Estimates, from a fitted model

For each compound: ML-estimated band gap [electron-volts]; ML-estimated bulk modulus [gigapascals]; ML-estimated Debye temperature [kelvins]; ML-estimated static dielectric constant
Ba2HoInTe5 1.34 32.5 170 15.7
YbCoBr5 2.69 15.0 132 6.8
Ag2B3Se 1.83 80 292 11.5
Rb2NbKS4 3.12 17.8 174 7.9
K2Si2Se5 2.90 15.8 164 7.5
monoclinic YMnTeS0.3O5.7 (C2/c, monoclinic) 3.30 76 360 11.9
Pb0.8Sn0.2O 1.99 24.5 177 20.1
Ru0.4Ni0.6P2 0.51 167 583 25.2
Rb2LiZn2H5C4O14 5.62 32.1 338 6.2
Sr2FeWS6 0.91 58 257 19.0
triclinic NaAu(BrO3)4 (P1, triclinic) 2.89 21.4 212 7.0
SrH4NCl0.4I0.6O5 3.84 27.4 265 6.5
Cu2Si0.01Te0.99S3 1.34 51 262 12.2
B5.94Si0.06P 3.31 183 1240 7.6
CeSeI 2.41 35.3 176 12.0
triclinic Na15H19S6 (P-1, triclinic) 4.27 18.9 375 7.9